{"formula": "CeUO5", "sg": "C2/c, No. 15", "case": "vacancy on the cerium sublattice (VCe), in the growth that favours it most", "xc": "ML-r2SCAN with HSE06 band edges", "remark": "further charges may be stable", "formation energy with Fermi level at valence band top (charge +1) [eV]": 5.07}
{"formula": "ordered Sr0.2Ca0.8O", "sg": "C2/m, No. 12", "case": "substitutional nitrogen impurity at the oxygen site (NO), in the growth that favours it most", "xc": "ML-r2SCAN with HSE06 band edges", "remark": "further charges may be stable", "formation energy with Fermi level at valence band top (charge +1) [eV]": 0.09}
{"formula": "ordered NaIn0.5Al0.5Te2", "sg": "I-4, No. 82", "case": "substitutional tin impurity at the indium site (SnIn), in the growth that favours it most", "xc": "ML-r2SCAN+rVV10 with HSE06 band edges", "remark": "further charges may be stable", "formation energy with Fermi level at valence band top (charge +1) [eV]": -0.66}
{"formula": "Y3ScO6", "sg": "R-3, No. 148", "case": "scandium interstitial (Sc_{i}), in the growth that favours it most", "xc": "ML-r2SCAN with HSE06 band edges", "remark": "further charges may be stable", "formation energy with Fermi level at valence band top (charge +1) [eV]": -1.75}
{"formula": "SnO2 (tin dioxide)", "sg": "P42/mnm, No. 136", "case": "substitutional indium impurity at the tin site (InSn), in the growth that favours it most", "xc": "ML-r2SCAN with HSE06 band edges", "remark": "further charges may be stable", "formation energy with Fermi level at valence band top (charge +1) [eV]": 2.27}
{"formula": "benitoite-type KMgP3O9", "case": "substitutional nitrogen impurity at the oxygen site (NO), in the growth that favours it most", "xc": "ML-r2SCAN with HSE06 band edges", "remark": "further charges may be stable", "formation energy with Fermi level at valence band top (charge +1) [eV]": 2.52}
{"formula": "ZnSnP14", "sg": "Pnma, No. 62", "case": "substitutional silicon impurity at the phosphorus site (SiP), in the growth that favours it most", "xc": "ML-r2SCAN with HSE06 band edges", "remark": "further charges may be stable", "formation energy with Fermi level at valence band top (charge +1) [eV]": 1.10}
{"formula": "CdS (cadmium sulfide)", "sg": "P63mc, No. 186", "case": "vacancy on the cadmium sublattice (VCd), in the growth that favours it most", "xc": "ML-r2SCAN with HSE06 band edges", "remark": "further charges may be stable", "formation energy with Fermi level at valence band top (charge +1) [eV]": 2.03}
{"formula": "BaMgGe", "sg": "Pnma", "case": "Ga on Mg's site, in the growth that favours it most", "xc": "ML-r2SCAN with HSE06 band edges", "remark": "further charges may be stable", "formation energy with Fermi level at valence band top (charge +1) [eV]": 0.37}
{"formula": "BaMg2Sb2", "sg": "P-3m1", "case": "Er on Ba's site, in the growth that favours it most", "xc": "ML-r2SCAN+rVV10 with HSE06 band edges", "remark": "further charges may be stable", "formation energy with Fermi level at valence band top (charge +1) [eV]": -0.26}
{"formula": "CaYCuTeSe2", "sg": "Cmcm, No. 63", "case": "substitutional samarium impurity at the calcium site (SmCa), in the growth that favours it most", "xc": "ML-r2SCAN+rVV10 with HSE06 band edges", "remark": "further charges may be stable", "formation energy with Fermi level at valence band top (charge +1) [eV]": -0.26}
{"formula": "PuNCl", "sg": "P4/nmm, No. 129", "case": "vacancy on the plutonium sublattice (VPu), in the growth that favours it most", "xc": "ML-r2SCAN+rVV10 with HSE06 band edges", "remark": "further charges may be stable", "formation energy with Fermi level at valence band top (charge +1) [eV]": 3.95}
{"formula": "BaZrO3", "sg": "Pm-3m", "case": "N on O's site, in the growth that favours it most", "xc": "ML-r2SCAN with HSE06 band edges", "remark": "further charges may be stable", "formation energy with Fermi level at valence band top (charge +1) [eV]": 0.41}
{"formula": "GaN (gallium nitride)", "sg": "F-43m, No. 216", "case": "nitrogen-on-gallium antisite (NGa), in the growth that favours it most", "xc": "ML-r2SCAN with HSE06 band edges", "remark": "further charges may be stable", "formation energy with Fermi level at valence band top (charge +1) [eV]": 6.86}
{"formula": "La3CuGeS7", "sg": "P63, No. 173", "case": "lanthanum-on-germanium antisite (LaGe), in the growth that favours it most", "xc": "ML-r2SCAN with HSE06 band edges", "remark": "further charges may be stable", "formation energy with Fermi level at valence band top (charge +1) [eV]": 2.53}
{"formula": "Sr2SiO4", "sg": "P21/c", "case": "La on Sr's site, in the growth that favours it most", "xc": "ML-r2SCAN with HSE06 band edges", "remark": "further charges may be stable", "formation energy with Fermi level at valence band top (charge +1) [eV]": -4.02}
{"formula": "Ba2SrS3", "sg": "Immm, No. 71", "case": "hydrogen interstitial (H_{i}), in the growth that favours it most", "xc": "ML-r2SCAN+rVV10 with HSE06 band edges", "remark": "further charges may be stable", "formation energy with Fermi level at valence band top (charge +1) [eV]": -0.26}
{"formula": "CuInW2O8", "sg": "C2/c, No. 15", "case": "substitutional chlorine impurity at the oxygen site (ClO), in the growth that favours it most", "xc": "ML-r2SCAN with HSE06 band edges", "remark": "further charges may be stable", "formation energy with Fermi level at valence band top (charge +1) [eV]": 1.46}
{"formula": "Ag2In2SSe3", "sg": "C2", "case": "F on S's site, in the growth that favours it most", "xc": "ML-r2SCAN+rVV10 with HSE06 band edges", "remark": "further charges may be stable", "formation energy with Fermi level at valence band top (charge +1) [eV]": 0.48}
{"formula": "Ga2GeSb4S10", "sg": "P42/mbc, No. 135", "case": "substitutional vanadium impurity at the gallium site, in the growth that favours it most", "xc": "ML-r2SCAN+rVV10 with HSE06 band edges", "remark": "further charges may be stable", "formation energy with Fermi level at valence band top (charge +1) [eV]": 0.13}
{"formula": "CuNbS3", "sg": "Pnma, No. 62", "case": "substitutional nickel impurity at the copper site (NiCu), in the growth that favours it most", "xc": "ML-r2SCAN with HSE06 band edges", "remark": "further charges may be stable", "formation energy with Fermi level at valence band top (charge +1) [eV]": -0.06}
{"formula": "high-temperature barium germanate", "case": "substitutional dysprosium impurity at the barium site (DyBa), in the growth that favours it most", "xc": "ML-r2SCAN with HSE06 band edges", "remark": "further charges may be stable", "formation energy with Fermi level at valence band top (charge +1) [eV]": -2.39}
{"formula": "InTe (indium monotelluride)", "sg": "R3m, No. 160", "case": "substitutional iodine impurity at the tellurium site (ITe), in the growth that favours it most", "xc": "ML-r2SCAN+rVV10 with HSE06 band edges", "remark": "further charges may be stable", "formation energy with Fermi level at valence band top (charge +1) [eV]": 0.37}
{"formula": "B4CO4", "sg": "Cmc21, No. 36", "case": "carbon interstitial (C_{i}), in the growth that favours it most", "xc": "ML-r2SCAN with HSE06 band edges", "remark": "further charges may be stable", "formation energy with Fermi level at valence band top (charge +1) [eV]": 3.91}